Machine-learning estimates, not calculations

beta-Ga2O3 (C2/m), Li on Ga's site next to a vacancy of Ga; ML-HSE06 hybrid DFT; association energy for E_F at the CBM (energy cost of separating the pair) -1.68 eV
ordered Hf0.5Zr0.5O2 (Pc, no. 7), Si_{Hf}-Fe_{Hf}, ordered alloy structure; estimated HSE06 hybrid DFT (remark: shallow levels aren't counted); trap level E_t − E_v (+/0) 0.95 eV
gallium arsenide, Ni_{i}-Al_{Ga}; estimated HSE06 hybrid DFT; association energy for Al_{Ga}^{0} + Ni_{i}^{+} -> (Al_{Ga}-Ni_{i})^{+} (energy cost of separating the pair) 0.05 eV
o-hafnium oxide (Pca2_1, no. 29), Si_{Hf}-Ba_{Hf}; ML-predicted HSE06 hybrid DFT (remark: shallow levels aren't counted); trap depth E_c − E_t (0/2−) 4.24 eV
alpha-quartz silica (P3_221, no. 154), Na_{Si}-Mg_{Si}; surrogate HSE06 hybrid DFT; association energy for Mg_{Si}^{0} + Na_{Si}^{0} -> (Mg_{Si}-Na_{Si})^{0} (energy cost of separating the pair) 4.11 eV
tetragonal zirconia (P4_2/nmc, no. 137), interstitial Fe diffusion, q=+1; ML-predicted r2SCAN meta-GGA; migration barrier 1.95 eV
aluminum nitride, Fe_{i}-Sn_{Al}; ML-estimated HSE06 hybrid DFT (remark: shallow levels aren't counted); trap level E_t − E_v (+/0) 4.26 eV
cubic yttrium oxide, Ni_{i}-As_{O}; ML-predicted HSE06 hybrid DFT; association energy for As_{O}^{2+} + Ni_{i}^{+} -> (As_{O}-Ni_{i})^{3+} (energy cost of separating the pair) 0.46 eV
alpha-Al2O3 (R-3c), C on O's site next to P on Al's site; surrogate HSE06 hybrid DFT (remark: shallow levels aren't counted); trap level E_t − E_v (6+/5+) 0.86 eV
4H-silicon carbide, Cu_{i}-Si_{C}; estimated HSE06 hybrid DFT; association energy for Si_{C}^{+} + Cu_{i}^{+} -> (Si_{C}-Cu_{i})^{2+} (energy cost of separating the pair) 0.2 eV
bixbyite indium oxide (Ia-3, no. 206), P_{In}-C_{O}; ML-HSE06 hybrid DFT; association energy for neutral pair from neutral constituents (energy cost of separating the pair) 2.96 eV
cubic scandium oxide, Te_{O}-Re_{Sc}; ML-estimated HSE06 hybrid DFT (remark: shallow levels aren't counted); trap level E_t − E_v (7+/5+) 0.37 eV
gallium nitride, Na_{Ga}-C_{N}; surrogate HSE06 hybrid DFT (remark: shallow levels aren't counted); trap level E_t − E_v (+/−) 1.33 eV
IGZO (P2/m, no. 10), H_{i}-W_{Ga}, ordered alloy structure; ML-HSE06 hybrid DFT (remark: shallow levels aren't counted); trap level E_t − E_v (3+/2+) 2.25 eV
WC-type tantalum nitride (P-6m2, no. 187), vacancy-assisted diffusion of substitutional Ag on N sites; ML-predicted r2SCAN meta-GGA; migration barrier 4.73 eV
silicon, Au_{Si}-Al_{Si}; ML-estimated HSE06 hybrid DFT; association energy for neutral pair from neutral constituents (energy cost of separating the pair) 1.33 eV
α-quartz germanium dioxide (P3_121, no. 152), interstitial H diffusion, q=-1; surrogate HSE06 hybrid DFT; migration barrier 0.71 eV
CuAu-I ordered InGaAs2 (P-4m2), Al on Ga's site next to Sr on Ga's site, an ordered alloy; ML-HSE06 hybrid DFT (remark: shallow levels aren't counted); trap level E_t − E_v (0/−) 0.09 eV
BN (P63/mmc), Co migration by the interstitial mechanism, hexagonal, charge +1; ML-estimated r2SCAN meta-GGA; migration barrier 0.15 eV
gallium antimonide, interstitial Ti diffusion, q=0; estimated r2SCAN meta-GGA; migration barrier 1.14 eV
alpha-tin monoxide, Si_{Sn}-S_{O}; estimated HSE06 hybrid DFT (remark: shallow levels aren't counted); trap level E_t − E_v (+/0) 0.1 eV
cubic diamond (carbon), C_{i}-O_{C}; surrogate HSE06 hybrid DFT (remark: shallow levels aren't counted); trap level E_t − E_v (−/2−) 5.13 eV
rhombohedral perovskite lanthanum aluminate, Cl_{i}-Ba_{Al}; ML-HSE06 hybrid DFT (remark: shallow levels aren't counted); trap depth E_c − E_t (+/0) 4.09 eV
ZnTe (F-43m), Ge migration by the interstitial mechanism, zinc-blende, charge +4; ML-HSE06 hybrid DFT; migration barrier 1.58 eV